Compound & Symmetry & Case & Theory & Remark & Transition level above valence band (+1/0) [eV] \\
\hline
SrIn2P2 & P63/mmc & C on P's site & ML-HSE06 & further charges may be stable & 0.01 \\
Cu2HgGeSeS3 & #8 & F on the S site (FS) & ML-DD-RSH-CAM & further charges may be stable & 1.31 \\
C2H3AgN4 & #15 & N vacancy (VN) & ML-HSE06 & further charges may be stable & 1.69 \\
SrMgO2 & #123 & Al on the Mg site (AlMg) & ML-r²SCAN with HSE06 band edges & further charges may be stable & 3.61 \\
Mg2Zn4Si3Ge3N12 & #82 & Ni on the Mg site (NiMg) & ML-HSE06 & further charges may be stable & 0.88 \\
ordered Hf0.75Zr0.25O2 & #2 & Cl on the O site (ClO) & ML-r²SCAN with HSE06 band edges & further charges may be stable & 4.78 \\
Ba11Sr4CdO16 & #139 & O vacancy (VO) & ML-HSE06 & further charges may be stable & 3.00 \\
Gd2HfO5 & #62 & O vacancy (VO) & ML-HSE06 & further charges may be stable & 4.05 \\
BaCaAsF & P4/nmm & As vacancy & ML-r²SCAN with HSE06 band edges & further charges may be stable & 2.01 \\
Ca6HfO8 & #225 & Nd on the Ca site (NdCa) & ML-DD-RSH-CAM & further charges may be stable; 4f levels left out & 6.85 \\
KLiSi2 & I41/acd & Si vacancy & ML-HSE06 & further charges may be stable & 0.59 \\
ZnSnAsP & #24 & P vacancy (VP) & ML-HSE06 & further charges may be stable & 0.43 \\